Estimates, from a fitted model

ML-estimated atomic volume [Å³]
Ag<sub>3</sub>F<sub>6</sub>In: 14.78
Ti0.92Sn0.08O2 (P42/mnm): 10.56
HfBH<sub>3</sub>Cl<sub>3</sub>CN: 17.04
B<sub>2</sub>Fe<sub>4</sub>O<sub>9</sub>: 9.44
Ba<sub>2</sub>Se<sub>4</sub>Si: 29.9
Na<sub>2</sub>O<sub>12</sub>TeW<sub>3</sub>: 13.35
Er<sub>2</sub>FeS<sub>4</sub>: 22.3
B<sub>5</sub>Hg<sub>2</sub>IO<sub>9</sub>: 12.82
BrH4RuC5O5Cl: 14.22
ClF<sub>4</sub>O<sub>2</sub>Sb: 16.02
monoclinic Cl<sub>6</sub>EuRb<sub>3</sub> (P2<sub>1</sub>/c, No. 14): 34.3
P<sub>2</sub>Pt<sub>2</sub>Sr: 17.69
AgYbP4O12: 13.29
CsTlMoS3 (Cmcm): 28.7
Li<sub>0.95</sub>Zn<sub>0.11</sub>Ge<sub>1.89</sub>Ga<sub>0.05</sub>N<sub>3</sub>: 11.28
CoVSi2 (Pbam): 12.19